Estimated by a model fitted to DFT

formula	method	remark	work of separation [J/m²]
V3Sn(111) [Pm-3n]/CaIn2P2(0001) [P63/mmc]	ML-r2SCAN+rVV10	this method failed a lab check: work of separation	3.01